Machine-learning estimates, not calculations

We ran surrogate HSE06 hybrid DFT on a C–Ni defect pair (C_Mg–Ni_i) in MgO (magnesium oxide) and found that its binding energy (C_Mg^-2 + Ni_i^0 → (C_Mg-Ni_i)^-2, positive = bound) is 3.08 eV.
We ran ML-predicted HSE06 hybrid DFT on an Al–O defect pair (Al_Ga–O_i) in GaAs (gallium arsenide) and found that its binding energy (neutral pair from neutral constituents, positive = bound) is 0.31 eV.
We ran ML-HSE06 hybrid DFT on the Co interstitial adjacent to the vanadium interstitial in GaSb (gallium antimonide) and found that its binding energy (Co_i^+1 + vanadium_i^+1 → (Co_i-vanadium_i)^+2, positive = bound) is 0.05 eV.
We ran ML-HSE06 hybrid DFT on Si on Hf's site next to interstitial Hf in monoclinic HfO2 in P21/c and found that its binding energy (Si_Hf^0 + Hf_i^+3 → (Si_Hf-Hf_i)^+3, positive = bound) is 1.93 eV.
When an Y–Mn defect pair (Y_Ca–Mn_i) in cubic calcium fluoride is calculated with ML-HSE06 hybrid DFT, the binding energy (n-type limit, EF = Ec, positive = bound) is 0.15 eV.
We ran estimated HSE06 hybrid DFT on a F–Be defect pair (F_S–Be_i) in molybdenite (molybdenum disulfide) in P6_3/mmc, #194 and found that its binding energy (F_S^0 + Be_i^0 → (F_S-Be_i)^0, positive = bound) is 1.22 eV.
We ran ML-estimated HSE06 hybrid DFT on a Ga–Cu defect pair (Ga_O–Cu_i) in α-quartz silica in P3_221, #154 and found that its binding energy (Ga_O^-1 + Cu_i^+1 → (Ga_O-Cu_i)^0, positive = bound) is 2.31 eV.
When an Ag–Ca defect pair (Ag_Ga–Ca_Ga) in monoclinic gallium oxide is calculated with ML-predicted HSE06 hybrid DFT, the binding energy (Ag_Ga^0 + Ca_Ga^0 → (Ag_Ga-Ca_Ga)^0, positive = bound) is 0.62 eV.
When C on As's site next to P on As's site in zinc-blende AlAs in F-43m is calculated with ML-estimated HSE06 hybrid DFT, the binding energy (neutral pair from neutral constituents, positive = bound) is -0.01 eV.
We ran ML-predicted HSE06 hybrid DFT on Si on B's site next to interstitial vanadium (V, which isn't a vacancy) in BN in F-43m and found that its binding energy (Si_B^+1 + vanadium_i^-1 → (Si_B-vanadium_i)^0, positive = bound) is 2.34 eV.
We ran estimated HSE06 hybrid DFT on a Be–Cu defect pair (Be_Al–Cu_Al) in θ-alumina in C2/m, #12 and found that its binding energy (Be_Al^-1 + Cu_Al^0 → (Be_Al-Cu_Al)^-1, positive = bound) is 0.32 eV.
We ran ML-estimated HSE06 hybrid DFT on an O–Fe defect pair (O_N–Fe_i) in β-silicon nitride in P6_3/m, #176 and found that its binding energy (O_N^0 + Fe_i^0 → (O_N-Fe_i)^0, positive = bound) is 1.34 eV.